These calculated values have been blurred a little, so none is exact

[approximate HSE06 hybrid DFT] monoclinic Ga₂O₃, (Be_Ga + Li_Ga) complex (remark: the host may rearrange around Be_Ga–Li_Ga(+1)): binding energy (positive if they attract) (Be_Ga(0) + Li_Ga(+1) → Be_Ga–Li_Ga(+1)) = 0.65 eV
[approximate r2SCAN meta-GGA] HfO₂ (Pca2₁), Ni interstitial migration, polar orthorhombic, net charge 0: migration barrier (along [0 0 1]) = 0.66 eV